# A fitted model's guesses (not simulated directly)

ML-DFT (r2SCAN) predicts that CaAgAsS3 (P213) has a formation energy of -0.88 eV/atom.
ML-DFT (r2SCAN) gives FrRa2Ag2F13 (Immm) a formation energy of -2.32 eV/atom.
ML-r2SCAN+U+rVV10 gives Cl8 Ir1 Mn3 (R-3m) a formation energy of -1.33 eV/atom.
ML-DFT (r2SCAN) gives Br9 Cl6 Li5 Na4 Sr3 (P1) a formation energy of -2.13 eV/atom.
ML-DFT-PBEsol gives Au12 Rh6 Sn1 (Im-3) a formation energy of 0.02 eV/atom.
ML-hybrid DFT (HSE06) gives Bi2 O6 Yb1 (Pnma) a formation energy of -1.47 eV/atom.
ML-r2SCAN+rVV10 predicts that Bi1 Ca2 Sn1 (P4/mmm) has a formation energy of -0.79 eV/atom.
ML-DFT (r2SCAN) predicts that B4 C3 Ti2 W2 (R-3m) has a formation energy of -0.54 eV/atom.
ML-DFT (r2SCAN) gives CaSn(PO4)2 (Pm) a formation energy of -2.53 eV/atom.
ML-DFT (r2SCAN) gives Ca4 Pt2 Zn3 (C2/m) a formation energy of -0.60 eV/atom.
ML-DFT (r2SCAN) gives Al4 Co2 Ga1 Zr1 (I4/mmm) a formation energy of -0.49 eV/atom.
ML-r2SCAN+rVV10 gives Bi1 Cl7 Pb1 Zn1 (P2<sub>1</sub>/c) a formation energy of -1.33 eV/atom.
ML-DFT (r2SCAN) predicts that Ca1 Ga10 Mg2 (Fmmm) has a formation energy of -0.10 eV/atom.
ML-DFT (r2SCAN) gives Al7 Cu1 Re3 Ta12 Tb2 (Pm) a formation energy of -0.29 eV/atom.
ML-hybrid DFT (HSE06) predicts that Ba1 Pd1 S1 (I4/mmm) has a formation energy of -1.38 eV/atom.
ML-DFT (r2SCAN) gives Ag2 Nb1 Pd9 (P4/mmm) a formation energy of -0.21 eV/atom.
ML-hybrid DFT (HSE06) gives B2 O4 Pb1 (Pbcn) a formation energy of -2.12 eV/atom.
ML-DFT (r2SCAN) predicts that Al8 Fe3 Ru4 (R-3m) has a formation energy of -0.52 eV/atom.
ML-DFT (r2SCAN) predicts that Ag2 Cu1 Ga5 S4 Sn2 Sr5 (P3m1) has a formation energy of -1.06 eV/atom.
ML-HSEsol gives Ge1 Hg4 Mg11 O16 (I-42m) a formation energy of -2.11 eV/atom.
ML-DFT (r2SCAN) gives Sm9Sb5O5 (P4/n) a formation energy of -2.43 eV/atom.
ML-r2SCAN+rVV10 gives Hf1 In4 O4 Sn1 (P1) a formation energy of -1.74 eV/atom.
ML-r2SCAN+rVV10 gives C7H7NO (P21/c) a formation energy of -0.15 eV/atom.
ML-DFT-PBEsol gives Ru3Be2 (R3m) a formation energy of -0.13 eV/atom.